Estimated by a model fitted to DFT

| Compound | Theory | Remark | Work of separation [J/m²] |
|---|---|---|---|
| Fm-3m Pd(111) on Immm V3B4(001) | ML-r2SCAN+rVV10 | - | 4.8 |
| CuAu(101) deposited on La2SiO5(100) | ML-r2SCAN+rVV10 | this method failed a lab check: a work of adhesion's change between two substrates | 0.92 |
| YSi2(10-11) [P6/mmm]/HfZrO4(001) [P2_1] [ferroelectric hafnia (100)] stack | ML-r2SCAN+rVV10 | this method failed a lab check: work of separation | 1.14 |
| Ir2P(110) [Fm-3m]/BaMoO3(110) [Pm-3m] stack | ML-r2SCAN+rVV10 | - | 2.02 |
| FeAl6(100) [Cmcm]/W(110) [Pm-3n] stack | ML-r2SCAN+rVV10 | - | 4.67 |
| Cd(0001) [P6_3/mmc]/YCuO2(10-10) [P6_3/mmc] stack | ML-r2SCAN+rVV10 | this method failed a lab check: work of separation | 0.67 |
| YH2(110) [Fm-3m]/Rb2PbCl6(110) [Fm-3m] stack | ML-r2SCAN+rVV10 | this method failed a lab check: work of separation | 3.02 |
| Im-3m Cr(100) on P63/mmc MoSe2(0001) | ML-r2SCAN+rVV10 | this method failed a lab check: work of separation | 1.16 |
| Dy2O3(110) [Ia-3]/GaP(110) [F-43m] stack | ML-r2SCAN+rVV10 | - | 1.4 |
| NdHg(110) [Pm-3m]/TaMoN(001) [P4/nmm] stack | ML-r2SCAN+rVV10 | - | 1.69 |
| ZrNi3(10-10) [P6_3/mmc]/CdS(10-10) [P6_3mc] stack | ML-r2SCAN+rVV10 | this method failed a lab check: work of separation | 1.92 |
| Ta2Si(211) [I4/mcm]/Pd(100) [Fm-3m] stack | ML-r2SCAN+rVV10 | - | 4.86 |